Machine-learning estimates, not calculations

* orthorhombic PdGe (111)/hexagonal Mg (0001) junction: ML-r2SCAN+rVV10 work of separation 2.08 J/m²
* tetragonal Mo5Si3 (110)/rhombohedral RbLuO2 (10-14) junction: ML-r2SCAN+rVV10 (remark: this method failed a lab check: work of separation) work of separation 1.04 J/m²
* hexagonal Mg (10-11)/cubic SiGe (110) junction: ML-r2SCAN+rVV10 (remark: this method failed a lab check: work of separation) work of separation 1.8 J/m²
* RuAl (110)/Ti-ended Ti5Si3 (0001) (Mn5Si3 structure): ML-r2SCAN+rVV10 (remark: this method has passed no lab check, and failed one on pairs that react) work of separation 3.68 J/m²
* monoclinic TaSe3 (001)/cubic Li2Se (110) junction: ML-r2SCAN+rVV10 (remark: this method failed a lab check: work of separation) work of separation 0.34 J/m²
* Ca(111) on BaO(001) (rock salt structure): ML-r2SCAN+rVV10 (remark: this method failed a lab check: a work of adhesion's change between two substrates) work of separation 0.61 J/m²
* hexagonal TiB2 (10-12)/tetragonal CdSnAs2 (100) junction: ML-r2SCAN+rVV10 (remark: this method failed a lab check: work of separation) work of separation 2.09 J/m²
* cubic TiN (100)/tetragonal TiAl (001) junction: ML-r2SCAN+rVV10 work of separation 2.87 J/m²